Formula  Theory  Remark  W_ad (capped at 2γ_metal) [J/m^2]
Sc2O3(110)–Au(001) interface  ML-r²SCAN+rVV10  this method failed a lab check  0.9
CaWO4(001)–Co(0001) interface  ML-r²SCAN+rVV10  this method failed a lab check  0.8
Nb(110) on TaN(10−11) (ε-TaN structure)  ML-r²SCAN+rVV10  this method failed a lab check  4.1
Sr-terminated SrZrO3(101)–CuAu(101) interface  ML-r²SCAN+rVV10  this method failed a lab check  1.0
rutile-structured GeO2(110)–Ta(110) interface  ML-r²SCAN+rVV10  this method failed a lab check  2.8
SrSnO3(001)–Zn(0001) interface  ML-r²SCAN+rVV10  this method failed a lab check  0.9
NiAl(110) on LaB6(111) (calcium hexaboride structure)  ML-r²SCAN+rVV10  this method failed a lab check  1.8
Al-terminated Ti3AlC2(0001)–Be(0001) interface  ML-r²SCAN+rVV10  this method failed a lab check  2.5
Na(110) on Y-ended YB2(11−21) (aluminium diboride structure)  ML-r²SCAN+rVV10  this method failed a lab check  0.6
Ti-terminated PbTiO3(100)–Ta(110) interface  ML-r²SCAN+rVV10  this method failed a lab check  2.6
Mg(0001) on Pd2Si(10−11) (Fe2P structure)  ML-r²SCAN+rVV10  this method failed a lab check  1.3
rutile-structured GeO2(110)–CoAl(110) interface  ML-r²SCAN+rVV10  this method failed a lab check  1.6
LiCl(001)–Na(110) interface  ML-r²SCAN+rVV10  this method failed a lab check  0.19
W2C(111)–Y(0001) interface  ML-r²SCAN+rVV10  this method failed a lab check  2.3
SrSnO3(001)–TiN(001) interface  ML-r²SCAN+rVV10  this method failed a lab check  2.0
TiN(001) on HfO2(001) (tetragonal zirconia structure)  ML-r²SCAN+rVV10  this method failed a lab check  1.1